# Output of a DFT surrogate for known or invented materials (not simulated directly)

ML-r2SCAN+rVV10 gives the BeAl2S4(310) surface (I-4) (from the bulk band edges) an ionisation energy of 7.33 eV.

ML-r2SCAN+rVV10 predicts that the germanium disulphide(100) surface (P21/c) (from the bulk band edges) has an ionisation energy of 6.77 eV.